However they are worded, all statements below give machine-learned estimates of the named method's results, not calculations or measurements. Some random noise has been added.

The ML-estimated HSE06 number for the total complex binding energy (summed formation energies of the neutral constituents minus that of the neutral cluster) of the SeSV complex in Ge is 4.55 eV.
Property: neutral-pair binding energy; system: a single vanadium interstitial paired with substitutional Na at nearest-neighbour distance in Ge (Fd-3m); ML-estimated HSE06 value: 2.8 eV.
For reference, the ML-estimated HSE06 capture energy (drop in energy on adding one neutral interstitial to the neutral cluster) for the complex formed when interstitial Ru joins a vacancy whose nearest neighbours include four Sb in silicon is 1.2 eV.
Entry for a monovacancy with one C and two Sn substituted in its first shell in Ge (Fd-3m): ML-estimated HSE06 total binding energy (fully separated minus clustered, neutral charge states throughout) = 1.26 eV.
System: a pair of adjacent defects in SiGe, ordered as zinc blende (the real alloy is random) comprising the Pt_i defect and the Cr_i defect; functional: ML-estimated HSE06; pair dissociation energy (energy needed to split the neutral pair into isolated neutral defects): 1.1 eV.
Using ML-estimated HSE06, we find that the binding energy (energy released when two neutral defects form a neutral pair) for the 1NN complex of Cl at a site normally held by Ge with the vanadium-on-Ge substitution in Ge (Fd-3m) is 1.3 eV.
Using ML-estimated HSE06, we find that the neutral-state binding energy for SiGe containing one Sr atom in place of a host Ge atom and the B interstitial as nearest neighbours is about 3.27 eV.
Property: binding energy of the added interstitial; system: a complex of one vacancy and four Al on adjoining lattice sites in Si (Fd-3m) with an extra vanadium atom between lattice sites attached (remark: all defects neutral); ML-estimated HSE06 value: 2.1 eV.
ML-estimated HSE06 | a vacancy on the Si sublattice with Ta on the Ge sublattice as its nearest neighbour in SiGe (F-43m) | pair stabilization energy (energy saved by combining two neutral defects into a neutral complex) | 2.6 eV
With ML-estimated HSE06, the neutral-state binding energy for Ca at a site normally held by Ge and Li on the Ge sublattice side by side in SiGe (F-43m) is about 3.3 eV.
